Machine-learning estimates, not calculations

crystal	functional	remark	result
LaCuO2(11-20) on an AlAs(110) substrate	estimated r2SCAN+rVV10	-	work of separation (WoS) 1.1 J/m²
SrGa4(101) on a PdTe(10-10) substrate	estimated r2SCAN+rVV10	-	work of separation (WoS) 1.12 J/m²
LaSe(100) on a BeTe(110) substrate	estimated r2SCAN+rVV10	this method failed a lab check: work of separation	work of separation (WoS) 0.56 J/m²
Ir(001)/CoSi2(110) stack	estimated r2SCAN+rVV10	this method has passed no lab check, and failed one on pairs that react	interfacial cleavage energy 5.15 J/m²
Sn(110) on a KSnAs(10-10) substrate	estimated r2SCAN+rVV10	this method failed a lab check: work of separation	work of separation (WoS) 0.65 J/m²
BaBiO3(10-1) on a Zn2SnO4(010) [spinel (110)] substrate	estimated r2SCAN+rVV10	-	work of separation (WoS) 1.64 J/m²
hexagonal La(0001) on a Rb2Se(111) substrate	estimated r2SCAN+rVV10	this method failed a lab check: work of separation	work of separation (WoS) 0.45 J/m²
TaNi3(010) on a MgPd(110) substrate	estimated r2SCAN+rVV10	-	work of separation (WoS) 3.46 J/m²